Estimates, from a fitted model

Columns: ML-estimated formation energy [eV atom⁻¹]; ML-estimated Debye temperature θ_D [kelvins]; ML-estimated temperature of fusion [K]
CaHSBr -1.55 194 762
InCr3Se4 -0.61 215 1272
triclinic La4Zr3O12 (P-1, #2) -3.85 472 2527
Hf5Si3 -0.85 354 2824
Rb4Hf3Se14 -1.12 165 1099
SmBiO3 -2.49 280 1673
Sr15Si4 -0.25 174 1007
PrZn2AgF8 -2.90 305 1015
Ca4HfN4 -1.32 429 1903
Sb2Se -0.15 202 855
Pt2Se -0.14 219 1429
Ce5Sb3 -1.06 196 2026
NaCa2TaF10 -3.72 320 952
Ba2O -1.90 124 1210
P4/mmm Na2PtCl4 -1.45 187 706
NdAl8Cu4 -0.32 464 1318
Rb2HfBr6 -1.93 130 1055
SCl4 -0.30 151 254
Eu5I4Br6 -2.21 147 1006
Y4Br2O5 -3.62 338 2034
ErFeF6 -3.42 326 1138
K2B3PO8 -2.66 499 1099
C2/m RuBr5 -0.35 119 404
DyMo2 0.01 264 2027
Fe0.95Hf0.05N0.91 -0.26 496 1657
Cs3Yb2MnF11 -3.64 240 1195
Nb6Ni7 -0.24 378 1638
Zr4As -0.70 284 1954
I41/a CsTcO4 -1.78 171 811
Nd4O -1.21 227 1633
Ni3SeO6 -1.17 509 1623
Hf4Pb -0.25 204 2087